# Neural-network predictions for materials that may not exist (not simulated directly)

Calculations on a (100) slab of Cu7Ge in Fm-3m with ML-BEEF-vdW, on RPBE's structures yield a CO adsorption energy (BEEF-vdW) of -0.71 eV.